Estimated by a model fitted to DFT

Crystal, Theory, Remark, Result
Immm Nb3B4(001) on I4/m Ti5Se4(100), ML-estimated r2SCAN+rVV10, -, interface separation energy 1.87 J/m2
Im-3m Mo(100) on Fd-3m LuIr2(110), ML-estimated r2SCAN+rVV10, -, interface separation energy 5.19 J/m2
CoAl(110)/Nb2C(0001) (anti-CdI2 type) interface, ML-estimated r2SCAN+rVV10, "this method has passed no lab check, and failed one on pairs that react", work of interfacial separation per unit area 4.81 J/m2
Pnma Co2Si(100) on P63/m Nb3Se4(10-10), ML-estimated r2SCAN+rVV10, -, interface separation energy 2.41 J/m2